Machine-learning estimates, not calculations

wurtzite GaN, Y substituting for Ga next to the Sn-on-Ga substitution; surrogate HSE06; Fermi-level-dependent binding energy at the valence band's top -0.03 eV